Estimates, from a fitted model

# ML-estimated heat of formation [eV/atom]; ML-estimated Debye temperature [K]; ML-estimated thermal conductivity [W/mK]; ML-estimated fusion temperature [K]
As2AuK3O8 is -1.56, 240, 1.69, 937
AlBV (Cmcm) is -0.52, 790, 31.7, 2067
RbAl(SO4)2 (#12) is -2.16, 410, 2.71, 1033
CoSn4 is -0.09, 260, 22.2, 837
F9GaNiSn is -2.57, 370, 2.40, 1043
RbAg2S2 (#139) is -0.56, 180, 2.06, 1001
Li2Ti3O7 is -3.10, 650, 3.57, 1599
SmIO is -2.99, 200, 2.85, 1731